# Values estimated by a neural network (not simulated directly)

| Crystal | Symmetry | Method | Refractive index at long wavelengths |
|---|---|---|---|
| GdHo2LiO8Rb4 | Cm | ML-r2SCAN shifted to the HSE06 gap | 1.82 |